Estimates from a network trained on simulations for real and hypothetical materials (not first-principles results).

crystal & space group & system & theory & remark & result \\
\hline
LaPu2Tl3Sb2Se3O6 & C2/m & - & ML-HSE06 & - & predicted bandgap 1.2 eV \\
Cu$_{2}$BeSiSe$_{4}$ & I$\bar{4}$2m, No. 121 & $\mathrm{As_{Se}}$ & ML-r²SCAN with HSE06 band edges & further charges may be stable & (0/-) acceptor level above the valence band 0.7 eV \\
intermetallic Ta$_{4}$Nb & I4/m, No. 87 & - & ML-r2SCAN & - & bulk elastic modulus 196 GPa \\
magnesium protactinium oxide MgPa$_{2}$O$_{6}$ & P4$_{2}$/mnm, No. 136 & (100) surface plane, from the bulk band edges & ML-HSE06 & - & ionization energy 8.2 eV \\
Ga$_{2}$(CN$_{2}$)$_{3}$ & R$\bar{3}$c, No. 167 & (11$\bar{2}$0) surface plane & ML-r2SCAN & - & ionization energy 6.7 eV \\
RaCaCu$_{4}$S$_{2}$O$_{12}$ & P$\bar{1}$, No. 2 & - & ML-r²SCAN+U and HSE06 & - & electronic dielectric constant 3.2 \\
intermetallic CrRh$_{6}$Pd & P4/mmm, No. 123 & neutral $\mathrm{Vac_{Cr}}$, Cr-rich chemical potentials & ML-r2SCAN & - & E$_{form}$ 2.5 eV \\
amorphous (In$_{2}$O$_{3}$)$_{0.923}$(SnO$_{2}$)$_{0.077}$ & - & - & ML-r2SCAN & a learned potential made the glass & static dielectric constant ε$_{0}$ 16 \\
FeSi$_{15}$H$_{14}$ & P3, No. 143 & (10$\bar{1}$2) surface plane & ML-r2SCAN & - & surface energy σ 0.5 J m-2 \\
PaCo2Ir3 & P6/mmm & - & ML-r2SCAN & - & formation enthalpy -0.4 eV atom⁻¹ \\
B5Ba10CuN12 & Pnnm, no. 58 & - & ML-G0W0 with spin-orbit coupling & - & predicted bandgap 2.5 eV \\
intermetallic SrZrInGa & I$\bar{4}$3d, No. 220 & - & ML-r2SCAN & - & formation enthalpy -0.3 eV atom⁻¹ \\
junction between CdS and Hg$_{x}$Mg$_{1-x}$S (x = 0.25) (substrate: GaSb(001)) & - & - & ML-HSE06+SOC & this method failed a lab check & conduction band offset of the second layer with respect to the first layer 0.4 eV \\
CsYFeS3 & Cmcm & (130) surface & ML-r²SCAN+rVV10 & - & ionization energy 3.7 eV \\
K2ZnGeS4 & I-4 & - & ML-r²SCAN+rVV10 & - & hole effective mass m$_{p}$* 1.2 m_0 \\
amorphous Nb$_{3}$C$_{97}$ (3.284 g/cm3) & - & - & ML-r²SCAN+rVV10 & a learned potential made the glass & Young's modulus 712 GPa \\